Mg1 Pt1 Ti1 Zn1 (space group F-43m)
functional: ML-r²SCAN
formation energy per atom: -0.62 eV/atom

K2AgBiCl6 (space group Fm-3m)
functional: ML-HSE06
estimated bandgap: 2.82 eV

Ge1 Mo3 Si5 (space group P-1)
functional: ML-r²SCAN
bulk modulus B: 209 GPa

CdCN2(01-12)/CdTe(110)
functional: ML-r2SCAN+rVV10 with HSE06 band edges
VBO (CdCN2 − CdTe): -0.54 eV

Na(110)/TiO2-terminated SrTiO3(001) interface
functional: ML-r2SCAN+rVV10
remark: this method failed a lab check
work of interfacial separation per unit area: 1.30 J/m2

Mg1 Ni1 Sc2 Te4 (space group Fd-3m)
functional: ML-HSE06
estimated bandgap: 0.59 eV

two-layer CTaTe4 slab
functional: ML-r2SCAN+rVV10
remark: this method failed a lab check
separation work: 0.342 J/m2

Ba2 Hf1 O4 (space group I4/mmm)
functional: ML-r2SCAN0
high-frequency relative permittivity: 3.69